# Surrogate-model predictions for real and hypothetical materials (not simulated directly)

PbTiO$_{3}$/KTa$_{x}$Nb$_{1-x}$O$_{3}$ (x = 0.5), coherently strained to (001)-oriented BaTiO$_{3}$; an ML model of a dielectric-dependent hybrid + SOC (remark: this method failed a lab check); valence-band offset (first layer minus the second layer) 1.1 eV
Rb$_{2}$ZnCl$_{4}$ (rubidium tetrachlorozincate) in Pnma, (210) slab, from the bulk band edges; ML-r2SCAN+rVV10; ionisation energy 7.3 eV
I4/mmm Ca4As2O(001) on Fm-3m SrO(100); ML-r2SCAN+rVV10 with HSE06 band edges; valence-band offset (film minus the substrate) 2.6 eV
a-Sn$_{18}$Se$_{82}$; ML-r2SCAN+rVV10 (remark: a learned potential made the glass); Young's modulus 15 GPa